Surrogate-model predictions

At the ML-predicted HSE06 level, N replacing a C atom beside Hf replacing a C atom in 4H-SiC shows a binding energy (positive if they attract) (Fermi level at mid-gap) of 0.44 eV.